Calculated results with some random noise added

| crystal | space group | system | functional | result |
|---|---|---|---|---|
| monoclinic HfO2 | P21/c | Sr on Hf's site next to Ti on Hf's site | approximate HSE06 | complex binding energy for n-type limit, EF = Ec (positive means attraction) -0.75 eV |
| HfZrO4 (hafnium zirconium oxide) | Pc | defect pair of substitutional F on the O site and substitutional La on the Hf site (F_O–La_Hf), ordered alloy structure | approximate HSE06 | complex binding energy for (F_O-La_Hf)^{•} formed from F_O^{•} + La_Hf^{×} (positive means attraction) -0.32 eV |